Machine-learning estimates, not calculations

Formula & Symmetry & Case & Theory & Result \\
\hline
wurtzite AlN & - & complex of S in place of one N atom and interstitial K & ML-estimated HSE06 & complex binding energy with E_F at mid-gap -0.51 eV \\
4H-SiC & - & nearest-neighbour configuration of Ta on the C sublattice and the C monovacancy & ML-predicted HSE06 & binding energy of the complex formed via Ta_C(+1) + v_C(-2) → Ta_C–v_C(-1) 3.44 eV \\
BN & - & Br in interstitial configuration in charge state -1, zinc-blende & estimated r2SCAN & long-range migration barrier 2.77 eV \\
TiSi2 & Fddd & Ni migration by the vacancy mechanism, C54, on Si's site, paired with a vacancy of Si & surrogate r2SCAN & migration barrier 1.11 eV \\